# Machine-learning estimates for materials that may not exist

Ba3Ag2Bi4Te3S8 (space group Cm) / ML-hybrid DFT (HSE06) / predicted band gap 0.9 eV
Sr2BiRuPbO7 (space group C2/m) / ML-hybrid DFT (HSE06) / predicted band gap 1.3 eV
NaLa2Sb3O11 (space group Pn-3, #201) / ML-hybrid DFT (HSE06) / predicted band gap 3.5 eV
As14S5 (space group Cmce) / ML-hybrid DFT (HSE06) / predicted band gap 1.6 eV
La3Nd3Ge4N10 (space group Immm, #71) / ML-hybrid DFT (HSE06) (remark: 4f levels left out) / predicted band gap 0.0 eV
Sr2CuNi3Bi2 (space group R-3m) / ML-hybrid DFT (HSE06) / predicted band gap 0.0 eV
CsRbK4Bi2 (space group P-6m2, #187) / ML-DD-r²SCANH with spin-orbit coupling / predicted band gap 0.6 eV
BeSiN2 (space group P3m1) / ML-hybrid DFT (HSE06) / predicted band gap 5.2 eV
BeB2Se4 (space group I-4, #82) / ML-hybrid DFT (HSE06) / predicted band gap 2.8 eV
BaMg3Cd8Zn4Te16 (space group I-4, #82) / ML-HSEsol / predicted band gap 1.9 eV
Hg2(Se2)F2 (space group C2/m) / ML-DD-r²SCANH with spin-orbit coupling / predicted band gap 2.1 eV
Hf2Cu5SiO9 (space group P-1, #2) / ML-hybrid DFT (HSE06) / predicted band gap 2.1 eV
C18H10FeN6Pd (space group Pnnm, #58) / ML-hybrid DFT (HSE06) / predicted band gap 3.0 eV
Al6PdSe17 (space group I4/m) / ML-HSEsol / predicted band gap 1.2 eV
TiSnS3O (space group Pn-3m, #224) / ML-hybrid DFT (HSE06) / predicted band gap 0.5 eV
ReAuO4F12 (space group Immm, #71) / ML-hybrid DFT (HSE06) / predicted band gap 3.2 eV
TlPuF5 (space group Fmmm, #69) / ML-hybrid DFT (HSE06) / predicted band gap 3.2 eV
NiC2N2H4S4 (space group Amm2) / ML-hybrid DFT (HSE06) / predicted band gap 2.2 eV
CdI2 (space group P-3m1) / ML-HSE06+D3 / predicted band gap 3.2 eV
Sr2GaScBr6 (space group Fdd2, #43) / ML-hybrid DFT (HSE06) / predicted band gap 3.2 eV
MgPdO3 (space group P21/c) / ML-hybrid DFT (HSE06) / predicted band gap 2.7 eV
KAgPtF6 (space group C2/c, #15) / ML-hybrid DFT (HSE06) / predicted band gap 3.7 eV
Ca5Th3HN7 (space group C2/m, #12) / ML-hybrid DFT (HSE06) / predicted band gap 2.1 eV
Li6LaSb3 (space group P21/c, #14) / ML-HSE06 with spin-orbit coupling / predicted band gap 0.7 eV